Estimates for ideal, clean interfaces

compound	functional	remark	result
Ta(110) with a V<sub>3</sub>Ge(110) overlayer	surrogate r²SCAN+rVV10	-	work per unit area to separate the interface into two free surfaces 5.2 J/m²
ZnTiO<sub>3</sub>(10-14) with a CsBr(110) overlayer	surrogate r²SCAN+rVV10	-	work per unit area to separate the interface into two free surfaces 0.5 J/m²
TlCl(110) with a LuMg(100) overlayer	surrogate r²SCAN+rVV10	this method failed a lab check: work of separation	work per unit area to separate the interface into two free surfaces 1.4 J/m²
Nb<sub>3</sub>Te(110) with a TiAl<sub>3</sub>(001) overlayer	surrogate r²SCAN+rVV10	-	work per unit area to separate the interface into two free surfaces 4 J/m²
Li<sub>2</sub>CO<sub>3</sub>(001)/Cd(0001) interface	surrogate r²SCAN+rVV10	this method failed a lab check: a work of adhesion's change between two substrates	reversible work per unit area to separate the interface into two free surfaces 0.4 J/m²
P63/mmc Re(0001) on Fddd TiGe2(111)	surrogate r²SCAN+rVV10	-	work per unit area to separate the interface into two free surfaces 3.7 J/m²
Pm-3m SrTl(110) on C2/c Cu6Sn5(001)	surrogate r²SCAN+rVV10	-	work per unit area to separate the interface into two free surfaces 1.6 J/m²
P-62m Pt2Ge(10-11) on Fm-3m TiC(100)	surrogate r²SCAN+rVV10	-	work per unit area to separate the interface into two free surfaces 2.6 J/m²